Properties predicted by machine learning for materials that may not exist.

[ML-DFT-r2SCAN] Zn3Pd2 (No. 148): energy of formation = -0.44 eV per atom
[ML-DFT-r2SCAN] Ca6Ag5Sn (No. 71): energy of formation = -0.36 eV per atom
[ML-DFT-r2SCAN] Y3ScV2W2C8 (No. 139): energy of formation = -0.45 eV per atom
[ML-DFT-r2SCAN] RuIrPd2 (P-4m2): energy of formation = 0.11 eV per atom
[ML-DFT-r2SCAN] MgNb3 (No. 59): energy of formation = 0.12 eV per atom
[ML-r²SCAN+rVV10] CaGaSb2Te6 (No. 26): energy of formation = -0.49 eV per atom
[ML-vdW-DF-cx] Sc3S4 (No. 160): energy of formation = -1.98 eV per atom
[ML-DFT-HSE06] Ag2CuMgF6 (No. 14): energy of formation = -2.10 eV per atom
[ML-DFT-r2SCAN] Na2ZnCl4 (No. 62): energy of formation = -1.81 eV per atom
[ML-DFT-r2SCAN] Y2Mg3Au9 (No. 21): energy of formation = -0.69 eV per atom
[ML-DFT-r2SCAN] ordered HfTe0.25S0.75 (No. 194): energy of formation = -1.37 eV per atom
[ML-DFT-r2SCAN] Ra3Sr9Ir4O20 (No. 129): energy of formation = -2.37 eV per atom